Estimated by a model fitted to DFT

[estimated HSE06] monoclinic HfO2 in P21/c, Zr on Hf's site next to interstitial K: binding energy (positive if they attract) (Zr_Hf(0) + K_i(0) → Zr_Hf–K_i(0)) = 0.36 eV
[ML-HSE06] α-quartz SiO2 in P3221, Ga on Si's site next to Te on O's site: binding energy (positive if they attract) (Ga_Si(-1) + Te_O(0) → Ga_Si–Te_O(-1)) = 0.63 eV
[ML-estimated HSE06] GaN, complex formed by Cu incorporated on the Ga sublattice and the N self-interstitial: binding energy (positive if they attract) (between neutral defects) = 3.19 eV
[ML-estimated HSE06] 4H-SiC, complex formed by P incorporated on the C sublattice and a Li interstitial: binding energy (positive if they attract) (Fermi level at the valence band's top) = -0.28 eV
[surrogate HSE06] β-Si3N4, complex formed by Be incorporated on the Si sublattice and Be incorporated on the Si sublattice: binding energy (positive if they attract) (Be_Si(0) + Be_Si(0) + h⁺ → Be_Si–Be_Si(+1)) = 1.28 eV